Estimates, from a fitted model

For each compound: ML-estimated point of fusion [K]; ML-estimated formation enthalpy [eV/at.]; ML-estimated bulk modulus K [GPa]
BaCd3F8 (barium cadmium fluoride): 1300 -2.9 76
Ti5Mo2 intermetallic: 1700 -0.07 140
Cs3PrBr6 (Fm-3m): 1000 -2.2 13
SrCa3F8 (strontium calcium fluoride): 1500 -4.2 78
Cl4TeO: 310 -0.65 10
Rb3DyO6 (rubidium dysprosium oxide): 1100 -1.8 39
Rh2BiSb (rhodium bismuth antimonide): 1400 -0.41 130
AgCsI2 (silver cesium iodide): 700 -1.1 14
LuCd4 intermetallic: 1000 -0.24 63
Sb2I3Cl11: 360 -0.62 9
Cu0.2Ag0.8I (copper silver iodide): 730 -0.33 26
Si3Ge3Ru: 1100 -0.15 120
Pt2BaF6 (platinum barium fluoride): 1000 -2.3 56
Si(La3O5)4: 2300 -3.7 120
K2Au2Se13 (potassium gold selenide): 670 -0.26 18
SiSnPt (Pnma): 1200 -0.48 140
YbH: 1100 -0.52 40
ZrBr4: 590 -1.6 11
CaI3Li: 780 -1.7 17
Gd7Ni3 intermetallic: 1100 -0.26 46
iodine pentachloride (ICl5): 320 -0.32 9
RbFeSbF9: 710 -2.6 23
CeRhTl5: 1100 -0.31 66
KCoF4 (potassium cobalt fluoride): 980 -2.5 45
K3SmI6 (potassium samarium iodide): 860 -1.7 11
AlNi2: 1500 -0.49 170
MoH2O4: 580 -1.5 29
Ca2HgI2Cl4: 770 -1.8 18
VCu intermetallic: 1400 0.05 150
europium monosilicide (EuSi): 1600 -0.72 54
Al22Re intermetallic: 1100 -0.10 90
MoPd3 intermetallic: 1700 -0.08 210